# Learned estimates of DFT results for materials that may not exist

Q: What does ML-r2SCAN give for hafnium sulfate (Hf(SO4)2) (P21/c, monoclinic)?
A: The hole mass is 11 m_e.

Q: What does ML-r2SCAN+rVV10 with HSE06 band edges give for Nb2O5(100) covered by V(110)?
A: The electron barrier is 0.4 eV.

Task: estimate the ML-r2SCAN result for SrGa5As3S4 (Pnnm, orthorhombic) (at 300 K).
Answer: isotopically pure lattice thermal conductivity 3 W/(m K)

Task: estimate the ML-HSE06 result for Zn on Sr's site in Ba3SrO4 (Cmmm) (remark: further charges may be stable).
Answer: transition level above valence band (+1/0) 0.5 eV

Task: estimate the ML-r2SCAN result for Na7Si2H2Se17 (P312, trigonal).
Answer: bulk modulus 17 GPa

Q: What does ML-HSE06 + spin-orbit coupling give for Si0.03125Ge0.96875/Si0.9375Ge0.0625 on Hg0.4375Mg0.5625S(110) (remark: this method failed a lab check)?
A: The hole barrier from the first layer into the second is 0.5 eV.

Task: estimate the ML-r2SCAN result for KPrMo2O8 (P3c1, trigonal).
Answer: hole mass 5 m_e

Q: What does ML-r2SCAN give for neutral Vac_Sr in SrTi3O7 (P21/m, monoclinic) (Sr-rich)?
A: The formation energy is 9.9 eV.

Q: What does ML-r2SCAN+rVV10 give for amorphous Ta0.44Zr0.28Ti0.21Ge0.07Ox (remark: a learned potential made the glass)?
A: The Young's modulus is 105 GPa.

Task: estimate the ML-r2SCAN+rVV10 result for AmPtCl6 (C2/m).
Answer: hole mass 6 m_e

Task: estimate the ML-r2SCAN result for a Ba3AlSb3(001) slab (Cmce, orthorhombic).
Answer: adsorption energy of H by r2SCAN 0.8 eV

Q: What does ML-r2SCAN with HSE06 band edges give for CuGa2 on AlGaSb2(001) (remark: this method failed a lab check)?
A: The electron barrier is 0.6 eV.